# Estimates from a network trained on simulations for materials that may not exist (not calculations)

Task: estimate the ML model of a dielectric-dependent hybrid+SOC result for the β-AlGaO3/β-Al0.75In0.5Ga0.75O3 heterojunction, pseudomorphic on β-Al0.75Ga1.25O3(010) (remark: this method failed a lab check).
Answer: valence-band offset (first layer minus the second layer) -0.11 eV

Task: estimate the ML model of a dielectric-dependent hybrid+SOC result for the β-Al0.5In0.25Ga1.25O3/β-Al1.5In0.5O3 heterojunction, pseudomorphic on β-Ga2O3(−201) (remark: this method failed a lab check).
Answer: valence-band offset (first layer minus the second layer) 0.20 eV

Task: estimate the ML model of a dielectric-dependent hybrid+SOC result for NaTa0.5Nb0.5O3/Ba0.5Ca0.5Hf0.75Ge0.25O3 on BiScO3(001) (remark: this method failed a lab check).
Answer: valence-band offset (first layer minus the second layer) 0.51 eV

Q: What does an ML model of a dielectric-dependent hybrid+SOC give for the SrHf0.5Ti0.5O3/K0.5Na0.5Ta0.75Nb0.25O3 heterojunction, pseudomorphic on Sr0.5Pb0.5ZrO3(001) (remark: this method failed a lab check)?
A: The valence-band offset (first layer minus the second layer) is -0.24 eV.